Formula, Space group, System, Theory, Remark, ε(0/+1) − Ev [eV]
monoclinic BiIn3S4, Cc, point defect Bi_S, ML-r2SCAN+rVV10 with HSE06 band edges, further charges may be stable, 0.80
orthorhombic ordered BeSn0.5Ge0.5P2, Cmm2, point defect V_Sn, ML-r2SCAN with HSE06 band edges, further charges may be stable, 0.32
Pt2PbS6, C2/m, Pt vacancy, ML-r2SCAN+rVV10 with HSE06 band edges, further charges may be stable, 0.53
monoclinic Na2LiPaSe4, P2/m, point defect Pa_Se, ML-DD-RSH-CAM, further charges may be stable, 2.12
tetragonal CuBO2, I-42d, point defect F_O, ML-r2SCAN with HSE06 band edges, further charges may be stable, 2.55
hexagonal Ge3N4, P63/m, point defect O_N, ML-DFT-HSE06, further charges may be stable, 3.26
tetragonal AlBO3, I-4m2, point defect F_O, ML-r2SCAN with HSE06 band edges, further charges may be stable, 6.06
cubic Ra6Pu3TiZn3SO23, Fm-3m, point defect Sr_Pu, ML-r2SCAN with HSE06 band edges, further charges may be stable, 0.52
monoclinic C13H13NOS, Pc, point defect Se_N, ML-DD-RSH-CAM, further charges may be stable, 2.39
monoclinic Li2Cu2O3, P2/m, point defect Li_i, ML-DFT-HSE06, further charges may be stable, 2.26
cubic MgO, Fm-3m, point defect Ti_Mg, ML-DFT-HSE06, further charges may be stable, 4.84
tetragonal LaCuOS, P4/nmm, point defect La_Cu, ML-DFT-HSE06, further charges may be stable, 1.96
BaCu3BS4, P-1, interstitial Cu, ML-r2SCAN with HSE06 band edges, further charges may be stable, 1.93
tetragonal Be2Zn8Hg3Se13, I-4, point defect Se_Be, ML-r2SCAN+rVV10 with HSE06 band edges, further charges may be stable, 0.58
orthorhombic Mg3CrN4, Pmn21, point defect Cr_N, ML-r2SCAN with HSE06 band edges, further charges may be stable, 2.21
BaSi4O9, P-6c2, La on Ba's site, ML-DD-RSH-CAM, further charges may be stable, 6.45
trigonal Sr3ZnNb2O9, P-3m1, point defect F_O, ML-r2SCAN with HSE06 band edges, further charges may be stable, 3.95
monoclinic ordered In0.125Al0.875N, Cm, point defect Sn_In, ML-r2SCAN with HSE06 band edges, further charges may be stable, 4.22
In7GaP8, F-43m, Os on In's site, ML-DD-RSH-CAM, further charges may be stable, 0.92
orthorhombic KBi2AuTe4, Cmc21, point defect N_Te, ML-DFT-HSE06, further charges may be stable, 0.01
cubic ordered In0.875Al0.125P, F-43m, point defect S_P, ML-r2SCAN+rVV10 with HSE06 band edges, further charges may be stable, 1.70
tetragonal Sr2GaNbO6, I4/m, point defect W_Nb, ML-r2SCAN with HSE06 band edges, further charges may be stable, 3.92
triclinic CaBi6V4O20, P-1, point defect Co_V, ML-DFT-HSE06, further charges may be stable, 0.33
trigonal CaSb2O6, P-31m, point defect Li_Ca, ML-DFT-HSE06, further charges may be stable, 0.31
CdZn2O3, Immm, Nb on Cd's site, ML-r2SCAN with HSE06 band edges, further charges may be stable, 1.83
BeGe2P2, P1, Sr on P's site, ML-DFT-HSE06, further charges may be stable, 0.25
tetragonal CdGeP2, I-42d, point defect O_P, ML-r2SCAN with HSE06 band edges, further charges may be stable, 0.73
RbDyO2, R-3m, N on O's site, ML-r2SCAN with HSE06 band edges, further charges may be stable; 4f levels left out, 1.38
CaMoO4, C2/m, interstitial O, ML-r2SCAN with HSE06 band edges, further charges may be stable, 1.46
tetragonal PdSnF6, P43, point defect Sc_Pd, ML-r2SCAN with HSE06 band edges, further charges may be stable, 2.98
orthorhombic ZrO2, Pbca, point defect Ti_Zr, ML-r2SCAN with HSE06 band edges, further charges may be stable, 0.66
cubic ZnSe, F-43m, point defect Se_Zn, ML-DD-RSH-CAM, further charges may be stable, 0.96